A fitted model's guesses for possibly hypothetical materials (not simulated directly)

We ran ML-HSE on the (011) surface of Lu2Ge2O7 (P21/c) (from the bulk band edges) and found that its valence band maximum below the vacuum level is 7.89 eV.
We ran ML-HSE on the (010) surface of Rb2VO3 (Cmce) (from the bulk band edges) and found that its valence band maximum below the vacuum level is 2.41 eV.
When a Rb<sub>2</sub>PtS<sub>2</sub>(0 1 1) slab (Immm) (from the bulk band edges) is calculated with ML-r2SCAN+rVV10, the valence band maximum below the vacuum level is 2.87 eV.
We ran ML-HSE on a BeSi<sub>2</sub>N<sub>3</sub>(0 1 0) slab (Cc) (from the bulk band edges) and found that its valence band maximum below the vacuum level is 6.23 eV.
We ran ML-r²SCAN on a distrontium silicide(0 0 1) slab (Pnma) (from the bulk band edges) and found that its valence band maximum below the vacuum level is 2.44 eV.
When the (102) surface of Ba3Cu2O5 (Pmmn) (from the bulk band edges) is calculated with ML-HSE, the valence band maximum below the vacuum level is 4.40 eV.
When the (110) surface of NaCaP3O9 (P-1) (from the bulk band edges) is calculated with ML-r²SCAN, the valence band maximum below the vacuum level is 7.99 eV.
When the (101) surface of CuMg28MnO32 (P4/mmm) (from the bulk band edges) is calculated with ML-HSE, the valence band maximum below the vacuum level is 5.10 eV.
We ran ML-r²SCAN on a Ce(OH)F(1 0 0) slab (P2<sub>1</sub>2<sub>1</sub>2<sub>1</sub>) (from the bulk band edges) and found that its valence band maximum below the vacuum level is 4.16 eV.
When a RaNb<sub>2</sub>O<sub>6</sub>(0 0 1) slab (C222<sub>1</sub>) (from the bulk band edges) is calculated with ML-r²SCAN, the valence band maximum below the vacuum level is 6.28 eV.
We ran ML-HSE on a CdGd<sub>2</sub>O<sub>4</sub>(1 0 0) slab (Fd-3m) (from the bulk band edges) and found that its valence band maximum below the vacuum level is 5.85 eV.
We ran ML-r2SCAN+rVV10 on the (101) surface of Ca4As2O (I4/mmm) (from the bulk band edges) and found that its valence band maximum below the vacuum level is 2.80 eV.
We ran ML-HSE on a KPtIO<sub>6</sub>(10-11) slab (P312) (from the bulk band edges) and found that its valence band maximum below the vacuum level is 7.52 eV.
We ran ML-HSE on an AgSnAsO<sub>5</sub>(0 1 0) slab (Pc) (from the bulk band edges) and found that its valence band maximum below the vacuum level is 8.02 eV.
When a NdPdI(0001) slab (P-3m1) (from the bulk band edges) is calculated with ML-r2SCAN+rVV10 (remark: 4f levels left out), the valence band maximum below the vacuum level is 5.12 eV.
When the (010) surface of Ba4Zr3O10 (Cmce) (from the bulk band edges) is calculated with ML-HSE, the valence band maximum below the vacuum level is 4.80 eV.